| compound | symmetry | case | functional | remark | result |
|---|---|---|---|---|---|
| Nd6Pd13Zn4 | Im-3m | (110) surface | ML-RPBE | - | E_ads of CH3 (RPBE) 0.47 eV |
| tetragonal Si3Ge (110) [diamond structure (100)] deposited on cubic CoAl2O4 (111) | - | - | ML-r²SCAN+rVV10 with HSE06 band edges | - | valence-band edge of Si3Ge above that of CoAl2O4 2.11 eV |
| In8W7Se15Ba7 | P-3 | - | ML-HSE06 | - | predicted band gap Eg 0.38 eV |
| CaV2O6 | P1 | - | ML-r²SCAN+U | - | compression modulus 63 GPa |
| PdNbO3 | C2/m | - | ML-HSEsol | - | predicted band gap Eg 1.34 eV |
| CeAuSe | P21/m | - | ML-HSE06 | - | predicted band gap Eg 0.00 eV |
| Sm(OH)2Cl | Pnma | - | ML-r²SCAN | 4f levels left out | predicted band gap Eg 5.40 eV |
| YPd6Sn | Fm-3m | (331) surface plane | ML-PBEsol | - | surface energy 1.68 J/m2 |
| La4O2Se3 | C2/m | - | ML-r²SCAN | - | compression modulus 64 GPa |
| GdTaO4 | Pnc2 | Gd and Ta on each other's sites, charge: 0 | ML-r²SCAN | - | energy cost of swapping two nearby atoms 2.36 eV |
| Tl (0001)/polar orthorhombic hafnia-type HfO2 (210) interface | - | - | ML-r²SCAN+rVV10 with HSE06 band edges | - | ΦBn 2.29 eV |
| Zr6N7 | Cmcm | (130) surface plane | ML-r²SCAN | - | surface energy 1.63 J/m2 |
| TiMoAl2 | Pmmm | (011) surface | ML-r²SCAN | - | surface energy 2.01 J/m2 |
| GdFe3B2 | P6/mmm | - | ML-PBEsol | - | electrical resistivity at 300 K 33.6 uOhm cm |
| CuBi2 | Pa-3 | (110) surface | ML-r²SCAN | - | electron work function 4.16 eV |
| Ca2TiSe4 | Cm | (010) surface plane | ML-RPBE | - | surface energy 0.30 J/m2 |